crystal; space group; theory; sunlight absorbed by an opaque piece [%]
C4Hf3Ta; Cmmm; ML-r²SCAN; 52.0
Co3Fe2V35; C2/c; ML-r²SCAN; 35.1
YPd4B4; P42/n; ML-r²SCAN; 44.3
Cu6InSc5; Immm; ML-r²SCAN; 42.9
AgInTlY; Pmmm; ML-r²SCAN; 33.9
Mn5Rh; P4/m; ML-r²SCAN; 43.4
Mo2N3V; Pmn21; ML-r²SCAN; 47.0
In7Pd2Y; I4/mmm; ML-r²SCAN; 31.4
AgGaIrY; I-4m2; ML-r²SCAN; 42.4
Os15Ru; P4/mmm; ML-r²SCAN; 28.7
MnPSbZr; P-3m1; ML-r²SCAN; 47.7
IrLa2NiZn4; Amm2; ML-r²SCAN; 41.9